Surrogate-model predictions

Within surrogate r2SCAN+rVV10, P4/mbm Nb3Si2(110) on Pnma Sr2Ge(100) (remark: this method failed a lab check: work of separation) is found to have a separation work of 1.79 J m-2. Within surrogate r2SCAN+rVV10, a film of orthorhombic CuSbS2(001) on tetragonal PrOI(001) is found to have a separation work of 0.22 J m-2.